1. Sn2Mg2GeO8 (P4/nmm), Mg-on-Sn antisite defect, at the allowed chemical potentials that minimize its formation energy: ML-r²SCAN with HSE06 band edges (remark: further charges may be stable) formation energy with Fermi level in mid gap 2.51 eV